Surrogate-model predictions

Compound & Functional & Remark & Work of separation [J/m²] \\
\hline
Pnma ZrGe(110)/Fm$\bar{3}$m BaO(100) & estimated r2SCAN+rVV10 & this method failed a lab check: work of separation & 1.18 \\
R-3c LaCuO3(11-20) on C2/m Sr2Ru3O10(10-1) & estimated r2SCAN+rVV10 & - & 1.11 \\
Ag(111)/rutile-structured GeO$_{2}$(100) interface & estimated r2SCAN+rVV10 & this method failed a lab check: a work of adhesion's change between two substrates & 0.63 \\
Cmcm Sr$_{3}$Sn$_{2}$O$_{7}$(100)/Pbca PdS$_{2}$(001) & estimated r2SCAN+rVV10 & - & 0.55 \\
R$\bar{3}$ SbI$_{3}$(0001)/P6$_{3}$/mmc BN(0001) & estimated r2SCAN+rVV10 & - & 0.26 \\
Pm$\bar{3}$m CoAl(111)/Pm$\bar{3}$n V$_{3}$Sb(111) & estimated r2SCAN+rVV10 & - & 5.69 \\
Pmmn Ag3Sn(001) on R-3m KDyS2(10-11) & estimated r2SCAN+rVV10 & this method failed a lab check: work of separation & 0.63 \\
P6/mmm SrPd$_{5}$(0001)/R$\bar{3}$c AlF$_{3}$(0001) & estimated r2SCAN+rVV10 & this method failed a lab check: work of separation & 0.84 \\
P2$_{1}$3 PdGa(110)/P6$_{3}$/mmc TiSe(10$\bar{1}$0) & estimated r2SCAN+rVV10 & - & 1.5 \\
P4$_{2}$/mnm MgSb$_{2}$O$_{6}$(001)/Ibam Ba$_{2}$ZnAs$_{2}$(010) & estimated r2SCAN+rVV10 & - & 2.18 \\
Fm$\bar{3}$m VN(100)/R$\bar{3}$m PdCoO$_{2}$(0001) & estimated r2SCAN+rVV10 & - & 3.18 \\
I4122 CdAs2(100) on Cmc21 Si2N2O(110) & estimated r2SCAN+rVV10 & - & 1.05 \\